# Machine-learning estimates (not simulated directly)

Compound & Space group & Functional & Reflectance at 633 nm [%] \\
\hline
TiRhPdGa & I-4m2 & ML-r²SCAN & 52 \\
tetragonal Pd$_{2}$CoMg$_{3}$ & P4/mmm & ML-r²SCAN & 65 \\